ML-r²SCAN gives strontium yttrium selenide (SrY4Se5) (C2/m) an energy of the lowest plasmon mode of 2.3 eV.
ML-r²SCAN gives Ni3Al intermetallic (P4/mmm) a density of states at the Fermi level of 0.601 per eV per atom.
ML-r²SCAN gives BaMgOS (Cmcm) (at 300 K) a lattice thermal diffusivity of 2.27 mm²/s.
ML-r²SCAN predicts that Ca2Pd4BP3 (P-4m2) has a reflectivity at the bottom of the spectral dip of 29.4 %.